Estimated by a model fitted to DFT

cubic V3Sn(100) with a face-centered cubic Al(111) overlayer
functional: ML-estimated r2SCAN+rVV10
work of separation: 3.23 J/m²